Crystal  Symmetry  System  Theory  Remark  Result
AlN(000-1) contacted by Ti2In5  -  -  ML-DFT (r2SCAN)  -  interface energy 1.8 J/m²
cubic CoSi(110) on top of chalcopyrite ZnSnSb2(110)  -  -  ML-r2SCAN+rVV10 with HSE06 band edges  this method failed a lab check  electron barrier 0.2 eV
junction between AlxGa1−xN (x = 0.3125) and Mg0.25Cd0.0625Zn0.6875O, coherently strained to (0001)-oriented In0.125Ga0.875N  -  -  ML-HSE06 + SOC  this method failed a lab check  electron barrier from the first layer into the second -0.5 eV
LaLuO3/LaScO3 on GdScO3(001)  -  -  an ML model of a dielectric-dependent hybrid + SOC  this method failed a lab check  hole barrier from the first layer into the second 0.4 eV
I4mm Pb2ZrTiO6(110) [perovskite (100)] on Pnma Sb2S3(100)  -  -  ML-r2SCAN+rVV10 with HSE06 band edges  -  valence offset (film less substrate) -0.6 eV
Zn5Nd6  Immm  zinc diffusion via vacancies, path: the easiest  ML-r2SCAN on a learned potential's paths  -  migration barrier 1.0 eV
non-crystalline Si0.34Ta0.31Sr0.21Sc0.14OxNy (N/(N+O) = 0.36)  -  -  an ML model of a learned potential  -  density 5.2 g/cm³
non-crystalline Sn0.6Si0.4O2  -  -  ML-r2SCAN+rVV10  a learned potential made the glass  density 4.7 g/cm³
Al0.9375Ga0.0625As0.875Sb0.125/GaAs on Ge(001)  -  -  ML-HSE06 + SOC  this method failed a lab check  electron barrier from the first layer into the second -0.1 eV
YCe2Li3Se6  C2/m  neutral selenium vacancy, in the selenium-rich limit  ML-DFT (r2SCAN)  -  defect formation energy 4.6 eV
Lu4CaSr2GeO10  Cmc21  oxygen diffusion via vacancies, ion charge: -2, path: the easiest  ML-HSE06 on a learned potential's paths  -  migration barrier 0.9 eV
L12 HfIr3(100) on top of tetragonal HfO2(001)  -  -  ML-r2SCAN+rVV10 with HSE06 band edges  this method failed a lab check  electron barrier 1.9 eV